amorphous Mg50Al18Si17Zr15 oxynitride with 30% N was studied in ML-r2SCAN+rVV10 (remark: a learned potential made the glass), where its formation energy per atom equals -2.51 eV atom⁻¹.

Within ML-DFT (r2SCAN), the (213̄1) surface of Ti₄In₂N₃ (R3̄m) is found to have a specific surface energy of 1.32 J/m2.

Zr₃Ca₂O₈ (P4₂/m) was studied in ML-DFT (r2SCAN), where its ε∞ (r2SCAN) equals 4.00.

Sn₃MgBa₃ (C2/m) was studied in ML-r2SCAN+rVV10, where its bulk modulus equals 32.1 GPa.

Within ML-RPBE, the (001) surface of ZrNi2B2 (I4/mmm) is found to have a RPBE adsorption energy of H of -0.60 eV.

TiBaF₆ (P1̄) was studied in ML-r2SCAN+U and HSE06, where its ε(0) equals 11.3.

Within ML-DFT (r2SCAN), In₂CdTe₄ (I4̄) (evaluated at temperature T = 300 K) is found to have a lattice contribution to thermal conductivity in the isotopically pure limit of 2.72 W/(m·K).

Within ML-DFT (r2SCAN), Na2CeMnSe4 (P2/m) is found to have a modulus of elasticity in shear of 22.7 GPa.